Rough figures, taken from calculations and perturbed at random

formula & symmetry & system & functional & remark & result \\
\hline
diamond-cubic Si & - & $\mathrm{F_{i}}$ diffusion, q = -1 & approximate DFT-r2SCAN & - & migration barrier (in all three dimensions) 0.94 eV \\
monoclinic HfO$_{2}$ & - & interstitial vanadium diffusion, q = +2, unpaired electrons: 3 & approximate DFT-r2SCAN & - & migration barrier (along [1 0 1]) 2.5 eV \\
monoclinic ZrO$_{2}$ & - & nitrogen–vacancy pair moving on the oxygen sublattice, q = -1 & approximate DFT-HSE06 & - & migration barrier (along [0 1 0]) 2.75 eV \\
zinc-blende ZnSe & - & $\mathrm{Si_{i}}$ diffusion, q = 0 & approximate DFT-r2SCAN & - & migration barrier (in all three dimensions) 0.88 eV \\
corundum Al$_{2}$O$_{3}$ & - & nitrogen–vacancy pair moving on the oxygen sublattice, q = -1 & approximate DFT-HSE06 & At the highest saddle the closed shell isn't the lowest electronic state & migration barrier (in all three dimensions) 4.64 eV \\
bcc Ta & - & ruthenium–vacancy pair moving on the tantalum sublattice & approximate DFT-r2SCAN & - & migration barrier (in all three dimensions) 2.14 eV \\
β-Si$_{3}$N$_{4}$ & - & $\mathrm{Ge_{i}}$ diffusion, q = 0 & approximate DFT-r2SCAN & - & migration barrier (along [0 0 1]) 0.21 eV \\
TiO2 & P42/mnm & Ag migration by the interstitial mechanism, rutile, charge +2, unpaired electrons: 1 & approximate DFT-r2SCAN & The test that the top is a first-order saddle didn't settle & migration barrier (along [0 0 1]) 0.28 eV \\